Compound; Space group; System; Method; Remark; Result
Zn3TeO2 (010); Cc; -; ML-r²SCAN; -; ionization potential 5.59 eV
amorphous Ga40Cd4Se56; -; -; ML-HSE06; a learned potential made the glass; estimated band gap excluding tail states 2.57 eV
La6ThGa9Ge8; R3m; -; ML-r²SCAN; -; bulk resistivity at room temperature 60 uOhm cm
a-Co71P21Fe8; -; -; ML-r²SCAN; a learned potential made the glass; energy of formation -0.12 eV/atom
non-crystalline SiO2-Al2O3-TiO2 (molar ratio 64.1:30.7:5.2); -; -; ML-HSE06; a learned potential made the glass; estimated band gap including tail states 4.73 eV
Pd2SeSO8; P-1; O vacancy; ML-DD-RSH-CAM; further charges may be stable; acceptor ionization energy (0/-) 3.11 eV
Rh3PdLi3; P63/m; -; ML-r²SCAN; -; bulk modulus B 106 GPa
SrCaZnP2; Cmc21; at 300 K; ML-r2SCAN+rVV10; -; isotope-pure lattice thermal conductivity (LTC) 3.04 W m-1 K-1
non-crystalline Al2O3-SiO2-Y2O3 (molar ratio 64:24.6:11.4); -; -; ML-r²SCAN; a learned potential made the glass; estimated band gap including tail states 4.32 eV
Ba5In6; P-6m2; neutral In vacancy, In-rich; ML-r²SCAN; -; E_f 1.15 eV
antiperovskite Ti3AlN(100) on a cubic Cu3TaS4(100) substrate; -; -; ML-r2SCAN+rVV10; this method failed a lab check; work of separation W_sep 1.80 J m⁻²
monolayer MoTe2 on Zn(0001); -; -; ML-r2SCAN+rVV10; -; work of separation without relaxation 0.47 J m⁻²